Surrogate-model predictions

1. Hf0.5Zr0.5O2 in hafnia's polar orthorhombic form, with Hf and Zr in alternate (001) planes, Zr_O-Li_i complex: estimated HSE06 (remark: shallow levels aren't counted) thermodynamic charge transition level (+5/+3) from the valence band 3.02 eV